Surrogate-model predictions

formula & space group & case & method & remark & result \\
\hline
wurtzite ZnO & P6$_3$mc & Zr$_{\mathrm{Zn}}$-C$_{\mathrm{i}}$ associate & ML-hybrid DFT (HSE06) & shallow levels aren't counted & transition level above valence band (+4/+3) 0.21 eV \\
hexagonal La2O3 & P-3m1 & C on La's site next to interstitial Fe & ML-estimated hybrid DFT (HSE06) & shallow levels aren't counted & transition level above valence band (+1/-1) 3.83 eV \\
InGaZnO$_4$ & P2/m & Nb$_{\mathrm{Zn}}$-W$_{\mathrm{In}}$ associate, modeled as an ordered alloy & ML-hybrid DFT (HSE06) & shallow levels aren't counted & transition level above valence band (+3/+2) 2.37 eV \\
monoclinic ZrO$_2$ & - & Hf$_{\mathrm{Zr}}$-In$_{\mathrm{Zr}}$ associate & ML-hybrid DFT (HSE06) & shallow levels aren't counted & transition level above valence band (0/-1) 0.57 eV \\
ordered Hf$_{0.5}$Zr$_{0.5}$O$_2$ & Pc & B$_{\mathrm{Zr}}$-N$_{\mathrm{O}}$ associate, modeled as an ordered alloy & ML-predicted hybrid DFT (HSE06) & - & binding energy (positive if they attract) (B_Zr(-1) + N_O(-1) → B_Zr–N_O(-2)) 0.19 eV \\
θ-Al2O3 & C2/m & Ge on Al's site next to interstitial H & ML-hybrid DFT (HSE06) & shallow levels aren't counted & transition level below conduction band (+2/0) 3.14 eV \\
HfO2 & Pca21 & Lu on Hf's site next to P on Hf's site & ML-estimated hybrid DFT (HSE06) & shallow levels aren't counted & transition level above valence band (+1/0) 0.63 eV \\
α-quartz SiO2 & P3221 & Na on Si's site next to Sc on Si's site & ML-predicted hybrid DFT (HSE06) & - & binding energy (positive if they attract) (Na_Si(0) + Sc_Si(-1) → Na_Si–Sc_Si(-1)) 1.62 eV \\
Y$_2$O$_3$ & Ia-3 & vacancy-assisted diffusion of substitutional Cl on O sites, bixbyite, q=+1 & ML-estimated DFT (r2SCAN) & - & migration barrier 2.76 eV \\
diamond-cubic Ge & Fd-3m & Ru on Ge's site next to Si on Ge's site & ML-estimated hybrid DFT (HSE06) & - & binding energy (positive if they attract) (Ru_Ge(0) + Si_Ge(0) → Ru_Ge–Si_Ge(0)) -0.01 eV \\
4H-SiC & P6$_3$mc & Mg$_{\mathrm{Si}}$-Be$_{\mathrm{i}}$ associate & ML-hybrid DFT (HSE06) & - & binding energy (positive if they attract) (Fermi level at mid-gap) 3.25 eV \\
sphalerite ZnTe & - & Cl$_{\mathrm{Te}}$-O$_{\mathrm{i}}$ associate & ML-predicted hybrid DFT (HSE06) & - & binding energy (positive if they attract) (Cl_Te(-1) + O_i(0) → Cl_Te–O_i(-1)) 0.59 eV \\
rutile SnO$_2$ & P4$_2$/mnm & Zn$_{\mathrm{Sn}}$-Zr$_{\mathrm{Sn}}$ associate & ML-estimated hybrid DFT (HSE06) & shallow levels aren't counted & transition level above valence band (0/-1) 1 eV \\
β-Ga$_2$O$_3$ & - & Ge$_{\mathrm{Ga}}$-Nb$_{\mathrm{Ga}}$ associate & ML-estimated hybrid DFT (HSE06) & - & binding energy (positive if they attract) (between neutral defects) 0.03 eV \\
diamond cubic Si & Fd-3m & complex formed by a substitutional Al atom and a vanadium interstitial & ML-estimated hybrid DFT (HSE06) & - & binding energy (positive if they attract) (Al_Si(-1) + vanadium_i(+2) → Al_Si–vanadium_i(+1)) 1.17 eV \\
hexagonal GaN & - & Cd$_{\mathrm{Ga}}$-Sr$_{\mathrm{Ga}}$ associate & surrogate hybrid DFT (HSE06) & - & binding energy (positive if they attract) (between neutral defects) 0.43 eV \\